Surrogate-model predictions

Ge on interstitial sites carrying total charge +4 in ZrO2 (tetragonal) was studied in ML-HSE06, where its migration energy equals 2.3 eV.